Note: every value here is a machine-learned estimate of the named method's result; none was calculated or measured. Some random noise has been added.

[ML-predicted HSE06] The total vacancy-dopant binding energy for the vacancy-dopant cluster C3TeV in Si (Fd-3m) (remark: all defects neutral) is 5.0 eV.
The table lists the ML-predicted HSE06 neutral-pair binding energy (positive when the pair is more stable than its separate neutral parts) for the 1NN complex of interstitial Ta with an interstitial S atom in Ge as 1.02 eV.
The ML-predicted HSE06 result for the stepwise interstitial binding energy of interstitial Hf held at a vacancy with one Al on neighbouring lattice sites in Si (remark: all defects neutral) is about 2.94 eV.
Here the capture energy (drop in energy on adding one neutral interstitial to the neutral cluster) for the Pt_i defect attached to a monovacancy with two C substituted in its first shell in silicon is given by ML-predicted HSE06 as 4.01 eV.
For a single Se atom replacing Ge and a single vanadium interstitial side by side in germanium (remark: all defects neutral), we find the ML-predicted HSE06 binding energy to be about 1.2 eV.
Entry for one N atom in place of a host Ge atom adjacent to the V_Si defect in SiGe: ML-predicted HSE06 association energy (energy released on pairing, with all species neutral) = about 2.5 eV.
The ML-predicted HSE06 data give the neutral-state binding energy for Ge (Fd-3m) containing Nb occupying one Ge site and an extra Ru atom between lattice sites as nearest neighbours as 1.9 eV.
In the case of one Co atom in an interstitial position and the Al_i defect on neighbouring sites in Si, the pair stabilization energy (energy saved by combining two neutral defects into a neutral complex) from ML-predicted HSE06 is 1.6 eV.
For interstitial Mn bound to a vacancy with three Bi on neighbouring lattice sites in silicon, we find the ML-predicted HSE06 attachment energy (one extra neutral interstitial joining a neutral cluster, positive if bound) to be 1.61 eV.
With ML-predicted HSE06, the overall binding energy for a vacancy with one Zn and one Se on neighbouring lattice sites in germanium (remark: all defects neutral) is 3.4 eV.
The entry for the nearest-neighbour pair of a single Sr atom replacing Ge and Co on the Si sublattice in SiGe, ordered as zinc blende (the real alloy is random) records the ML-predicted HSE06 neutral-pair binding energy (positive when the pair is more stable than its separate neutral parts) as 1.82 eV.
For the interstitial trapping energy of an extra Mn atom between lattice sites attached to the Zn4V cluster in Si (Fd-3m) (remark: all defects neutral), ML-predicted HSE06 yields about 1.70 eV.
The ML-predicted HSE06 value of the neutral-state binding energy for the product of the vanadium interstitial falling into the V_Ge defect in SiGe (F-43m) is 2.3 eV.
If you need the full dissociation energy (cost of separating the cluster into a vacancy and individual dopants, all neutral) for a complex of one vacancy and three Be and one B on adjoining lattice sites in silicon, ML-predicted HSE06 gives 5.2 eV.
With ML-predicted HSE06, the neutral-state binding energy for the Nb interstitial next to La at a site normally held by Si in SiGe (F-43m) is 2.07 eV.
